Estimates for ideal, clean interfaces

body-centered cubic V(110) grown on MgCu2-type YNi2(111) / ML-r²SCAN+rVV10 / work of separation W_sep 3.46 J/m²
P21/m NbSe3(10-1) on R3c BiAlO3(11-20) / ML-r²SCAN+rVV10 (remark: this method failed a lab check: work of separation) / work of separation W_sep 0.37 J/m²
rhombohedral MgPSe3(0001) grown on rhombohedral NiBr2(0001) / ML-r²SCAN+rVV10 / work of separation W_sep 0.26 J/m²
ReO3-type UO3(110) grown on cubic GeTe(110) / ML-r²SCAN+rVV10 / work of separation W_sep 0.76 J/m²
TiN(001) on Mo2C(110) (ζ-Fe2N structure) / ML-r²SCAN+rVV10 (remark: this method has passed no lab check, and failed one on pairs that react) / work of separation W_sep 2.98 J/m²
I4/mcm Mo2B(001) on Pnma SrNbO3(100) / ML-r²SCAN+rVV10 / work of separation W_sep 2.73 J/m²
cubic NiAl(110) grown on rutile-type IrO2(110) / ML-r²SCAN+rVV10 / work of separation W_sep 3.1 J/m²
orthorhombic GeS(100) grown on olivine-type BeAl2O4(100) / ML-r²SCAN+rVV10 / work of separation W_sep 1.17 J/m²
orthorhombic Zr3AlN(001) grown on rhombohedral PdCoO2(01-12) / ML-r²SCAN+rVV10 / work of separation W_sep 3.51 J/m²
Pm-3m ScAl3(100) on Fm-3m RbI(100) / ML-r²SCAN+rVV10 (remark: this method failed a lab check: work of separation) / work of separation W_sep 0.29 J/m²
Ir(111)/YSi(111) (CrB structure) interface / ML-r²SCAN+rVV10 (remark: this method has passed no lab check, and failed one on pairs that react) / work of separation W_sep 3.98 J/m²
cubic HfN(100) grown on CuAu-type NbIr(110) / ML-r²SCAN+rVV10 / work of separation W_sep 3.39 J/m²